Surrogate-model predictions

## SrMnO₃(100) grown on TmOI(001)
ML-estimated r2SCAN+rVV10 results
work of separation: 0.52 J/m²

## MoP(101̄0) grown on Pd₃B(110)
ML-estimated r2SCAN+rVV10 results
work of separation: 2.88 J/m²

## Ni(110) grown on hexagonal CdS(112̄0)
ML-estimated r2SCAN+rVV10 results
remark: this method failed a lab check: work of separation
work of separation: 2.03 J/m²

## MoN(112̄0) grown on TiSb₂(110)
ML-estimated r2SCAN+rVV10 results
work of separation: 2.79 J/m²

## LuS(100) grown on SrWO₄(001)
ML-estimated r2SCAN+rVV10 results
remark: this method failed a lab check: work of separation
work of separation: 1.38 J/m²

## VB₂(101̄2) grown on Rb₂HgO₂(110)
ML-estimated r2SCAN+rVV10 results
remark: this method failed a lab check: work of separation
work of separation: 2.88 J/m²

## LaTe(100) grown on HfSi(001)
ML-estimated r2SCAN+rVV10 results
work of separation: 1.32 J/m²

## Ti₄O₅(100) grown on Ti₂AlC(0001)
ML-estimated r2SCAN+rVV10 results
work of separation: 3.06 J/m²

## TiH₂(101) grown on PtF₄(010)
ML-estimated r2SCAN+rVV10 results
remark: this method failed a lab check: work of separation
work of separation: 4.38 J/m²

## CuAl(112̄) grown on Ba₄Ta₂O₉(101̄0)
ML-estimated r2SCAN+rVV10 results
remark: this method failed a lab check: work of separation
work of separation: 0.95 J/m²

## cubic C(100) grown on Y₂Si₂O₇(110)
ML-estimated r2SCAN+rVV10 results
work of separation: 1.14 J/m²

## Pm-3m HoMg(100) on Fd-3m SrPd2(100)
ML-estimated r2SCAN+rVV10 results
work of separation: 2.9 J/m²

## Cmcm HfTe5(021) on P63/mmc AlTi4N3(0001)
ML-estimated r2SCAN+rVV10 results
work of separation: 2.44 J/m²

## Pd(111) grown on BaSnF₆(011̄2)
ML-estimated r2SCAN+rVV10 results
remark: this method failed a lab check: work of separation
work of separation: 0.54 J/m²

## Pm-3m LaPb3(111) on P21/m V2O5(001)
ML-estimated r2SCAN+rVV10 results
remark: this method failed a lab check: work of separation
work of separation: 1.63 J/m²

## Fd-3m NdPt2(110) on Pm-3m CsBr(110)
ML-estimated r2SCAN+rVV10 results
remark: this method failed a lab check: work of separation
work of separation: 0.73 J/m²